Machine-learning estimates, not calculations

With estimated r2SCAN+rVV10, we obtain for F-43m NiMnSb(111) on P-3m1 Er2O2Se(0001) (remark: this method failed a lab check: work of separation) an ideal work of separation of 1.9 J/m2.

With estimated r2SCAN+rVV10, we obtain for an orthorhombic Sb2Se3 (100)/trigonal Pr2O2S (01-11) stack an ideal work of separation of 0.4 J/m2.

With estimated r2SCAN+rVV10, we obtain for R-3m PdCoO2(01-12) on R-3m RbLuSe2(10-14) (remark: this method failed a lab check: work of separation) an ideal work of separation of 0.7 J/m2.

Calculations on a rhombohedral PdCoO2 (01-12)/cubic TiNiSn (100) stack with estimated r2SCAN+rVV10 (remark: this method failed a lab check: work of separation) yield an ideal work of separation of 2.8 J/m2.

Calculations on a cubic ThRh3 (110)/rhombohedral Pd20Te7 (01-12) stack with estimated r2SCAN+rVV10 yield an ideal work of separation of 3.3 J/m2.

Calculations on a cubic TiRu (110)/orthorhombic BaAg2 (011) stack with estimated r2SCAN+rVV10 yield an ideal work of separation of 2 J/m2.

With estimated r2SCAN+rVV10, we obtain for a cubic BaNbO3 (100)/hexagonal Re (0001) stack an ideal work of separation of 2.5 J/m2.

Calculations on an orthorhombic ZrSi (001)/orthorhombic CaTi2O4 (001) stack with estimated r2SCAN+rVV10 yield an ideal work of separation of 1.7 J/m2.